Rough figures, taken from calculations and perturbed at random

compound & space group & system & functional & remark & result \\
\hline
β-Ga2O3 & - & nearest-neighbour configuration of a single Zn atom replacing Ga and Ti substituting for Ga & approximate HSE06 & - & 0/-1 level relative to the VBM 4.18 eV \\
diamond cubic Si & Fd-3m & S substituting for Si in the first coordination shell of a single Zn atom replacing Si & approximate HSE06 & - & binding energy in the neutral charge state 2.82 eV \\
4H-SiC & P63mc & Si substituting for C beside Sc on the Si site & approximate HSE06 & - & binding energy (positive if they attract) (Sc_Si(0) + Si_C(0) → Sc_Si–Si_C(0)) 0.86 eV \\
GaAs & F-43m & Hf migration by the interstitial mechanism, zinc-blende, charge +2, unpaired electrons: 2 & approximate r2SCAN & The search reached its limit of time before it had tried every likely hop, so a lower path is likelier than usual; If the spin changes on the way, to 0 unpaired electrons, the barrier in r2SCAN could be as low as 0.98 eV; If the spin changes on the way, to 0 unpaired electrons, the barrier in HSE06 could be as low as 1.01 eV & energy barrier for diffusion (excluding formation) (in all three dimensions) 1.57 eV \\
β-Si3N4 & - & C replacing a Si atom next to an O_N substitution & approximate HSE06 & - & binding energy at E_F = the valence band's top 1.83 eV \\
wurtzite ZnO & P63mc & S on the O site beside an Ag atom occupying a Zn site & approximate HSE06 & Ag_Zn–S_O(+5) can rearrange into a lower defect; Ag_Zn–S_O(+5) has rearranged away from the named sites; the host may rearrange around Ag_Zn–S_O(+5); Ag_Zn–S_O(+5) may not be converged & +5/+3 charge-state transition energy above the VBM 1.21 eV \\
monoclinic HfO2 & P21/c & F at an interstitial site and Y occupying one Hf site side by side & approximate HSE06 & Y_Hf–F_i can rearrange into a lower defect; F_i can rearrange into a lower defect & energy lowering upon pairing, Y_Hf(-1) + F_i(-1) → Y_Hf–F_i(-2) 0.27 eV \\
alpha-quartz SiO2 & P3221 & complex of Hf on the Si site and Sn on the Si site & approximate HSE06 & - & energy released by the reaction Hf_Si(0) + Sn_Si(0) → Hf_Si–Sn_Si(0) -0.32 eV \\
HfZrO4 & Pc & Si_Hf-Si_Hf complex, an ordered alloy & approximate HSE06 & the host may rearrange around Si_Hf–Si_Hf(+2) & +2/+1 level relative to the VBM 0.85 eV \\
hafnon, HfSiO4 & - & Co(i) in the 0 charge state, unpaired electrons: 1 & approximate r2SCAN & - & migration energy (along [0 0 1]) 0.27 eV \\
c-BN & - & magnesium in place of one boron atom next to a vacant nitrogen site & approximate HSE06 & v_N can rearrange into a lower defect & pair binding energy for a Fermi level at the conduction band's bottom 1.79 eV \\
Al2O3 & R-3c & +2 state of the Mo interstitial, corundum, unpaired electrons: 2 & approximate r2SCAN & 1 of the search's elastic bands or relaxations gave no result, which could hide a lower path & long-range migration barrier (along [0 0 1]) 4.08 eV \\
C & Fd-3m & Be in place of one C atom next to Mg on the C site & approximate HSE06 & - & defect-pair binding energy for Be_C(-1) + Mg_C(-1) → Be_C–Mg_C(-2) 5.09 eV \\
crystalline InGaZnO4, with Ga and Zn ordered in rows & - & Sn on In's site next to Zn on Ga's site & approximate HSE06 & - & position of the +1/0 level above the VBM 0.5 eV \\
m-ZrO2 & - & complex of a C_O substitution and chlorine at an oxygen site & approximate HSE06 & a level of C_O–Cl_O may be missing & location of ε(-1/-2) above the valence band edge 5.2 eV \\
zinc-blende GaSb & - & V_Sb defect as a nearest neighbour of a vacancy left by a missing Ga atom & approximate HSE06 & v_Sb can rearrange into a lower defect & defect-pair binding energy for v_Ga(-3) + v_Sb(+1) → v_Ga–v_Sb(-2) 1.66 eV \\
bulk 2H-WS2 & - & C on S's site next to Ta on W's site & approximate HSE06 & - & binding energy (positive if they attract) (C_S(-1) + Ta_W(-1) → C_S–Ta_W(-2)) -1.19 eV \\
zinc-blende GaP & - & complex of a N_P substitution and interstitial H & approximate HSE06 & - & equilibrium binding energy at the conduction band's bottom 0.48 eV \\
wurtzite AlN & P63mc & Ge_Al substitution paired with a vacancy on the Al site & approximate HSE06 & v_Al can rearrange into a lower defect & energy lowering upon pairing, Ge_Al(+1) + v_Al(0) → Ge_Al–v_Al(+1) 0.21 eV \\
zinc-blende BAs & - & one H atom in an interstitial position next to C substituting for As & approximate HSE06 & - & binding energy (positive if they attract) (between neutral defects) 2.9 eV \\
A-type La2O3 & - & Ge-on-La substitution with substitutional Zr on the La site as its nearest neighbour & approximate HSE06 & the host may rearrange around Ge_La–Zr_La(+3) & ε(+3/+2) − E_V 0.31 eV \\
MgO & Fm-3m & Al replacing a Mg atom paired with a Mg vacancy & approximate HSE06 & - & complex binding energy with E_F at mid-gap 0.64 eV \\
wurtzite GaN & P63mc & Li_Ga-Mn_Ga pair & approximate HSE06 & - & pair binding energy (Li_Ga(-2) + Mn_Ga(-1) → Li_Ga–Mn_Ga(-3)) -0.5 eV \\
rhombohedral LaAlO3 & - & aluminum vacancy beside nitrogen at an oxygen site & approximate HSE06 & - & +1/-3 charge-state transition energy above the VBM 2.62 eV \\